crystal  space group  system  theory  wavenumber below which vibrational modes carry 50% of the heat current [1/cm]
Al$_{2}$SiSe  I$\bar{4}$2d, no. 122  T = 300 K  ML-r2SCAN  59.3
Ca5MgS6  C2/m  at 300 K  ML-r2SCAN+rVV10  84.0